Machine-learning estimates, not calculations

formula & symmetry & case & functional & remark & result \\
\hline
wurtzite aluminum nitride & - & silicon–tin defect pair (Si$_{Al}$–Sn$_{Al}$) & ML-estimated hybrid DFT (HSE06) & - & binding energy of the complex (isolated defects minus complex) for E$_F$ at the CBM 1.04 eV \\
HfO2 & Pca21 & S on O's site next to Sc on Hf's site & estimated hybrid DFT (HSE06) & - & binding energy of the complex (isolated defects minus complex) for S$_{O}$ (q = -1) + Sc$_{Hf}$ (q = -1) ⇌ (S$_{O}$-Sc$_{Hf}$) (q = -2) 0.09 eV \\
zinc-blende ZnSe & F$\bar{4}$3m, no. 216 & bromine–magnesium defect pair (Br$_{Se}$–Mg$_{Zn}$) & estimated hybrid DFT (HSE06) & - & binding energy of the complex (isolated defects minus complex) for E$_F$ at the CBM 0.16 eV \\
ZnS & F-43m & W migration by the vacancy mechanism, zinc-blende, on Zn's site, paired with a vacancy of Zn, charge 0 & ML-estimated DFT (r2SCAN) & - & migration barrier 1.91 eV \\
4H-SiC & P63mc & Al on Si's site next to interstitial Cr & ML-predicted hybrid DFT (HSE06) & - & binding energy of the complex (isolated defects minus complex) for Al$_{Si}$ (q = -1) + Cr$_{i}$ (q = 0) ⇌ (Al$_{Si}$-Cr$_{i}$) (q = -1) 0.28 eV \\
cubic gallium phosphide & - & boron–chlorine defect pair (B$_{Ga}$–Cl$_{P}$) & ML-hybrid DFT (HSE06) & - & binding energy of the complex (isolated defects minus complex) for E$_F$ at midgap 0.32 eV \\
diamond-cubic germanium & - & sulfur–zinc defect pair (S$_{Ge}$–Zn$_{Ge}$) & ML-predicted hybrid DFT (HSE06) & - & binding energy of the complex (isolated defects minus complex) for S$_{Ge}$ (q = +2) + Zn$_{Ge}$ (q = -2) ⇌ (S$_{Ge}$-Zn$_{Ge}$) (q = 0) 1.73 eV \\
wurtzite gallium nitride & - & manganese–phosphorus defect pair (Mn$_{Ga}$–P$_{N}$) & estimated hybrid DFT (HSE06) & shallow levels aren't counted & ε(+1/0) − E$_v$ 1.03 eV \\
m-zirconia & - & barium–hydrogen defect pair (Ba$_{Zr}$–H$_{i}$) & surrogate hybrid DFT (HSE06) & - & binding energy of the complex (isolated defects minus complex) for neutral pair from neutral constituents 3.84 eV \\
h-boron nitride & No. 194 & defect pair of a sodium dopant on a boron site and a zinc dopant on a boron site & ML-predicted hybrid DFT (HSE06) & shallow levels aren't counted & ε(-1/-2) − E$_v$ 3.05 eV \\
rhombohedral lanthanum aluminate & - & tantalum–tungsten defect pair (Ta$_{La}$–W$_{La}$) & surrogate hybrid DFT (HSE06) & - & binding energy of the complex (isolated defects minus complex) for Ta$_{La}$ (q = 0) + W$_{La}$ (q = 0) ⇌ (Ta$_{La}$-W$_{La}$) (q = 0) 0.86 eV \\
beta-silicon nitride & - & lutetium–vacancy defect pair (Lu$_{Si}$–V$_{Si}$) & estimated hybrid DFT (HSE06) & - & binding energy of the complex (isolated defects minus complex) for Lu$_{Si}$ (q = -1) + V$_{Si}$ (q = -1) ⇌ (Lu$_{Si}$-V$_{Si}$) (q = -2) 1.11 eV \\